Values estimated by a neural network for materials that may not exist (not simulated directly)

Calculations on substitutional Cl on the O site in AcNaO2 (C2/m, monoclinic) with an ML model of the study of a defect (r2SCAN+rVV10, against HSE06's band edges, with one trapped carrier's self-interaction removed) (remark: further charges may be stable) yield a defect's formation energy in mid-gap, under the growth that favours it of 0.24 eV.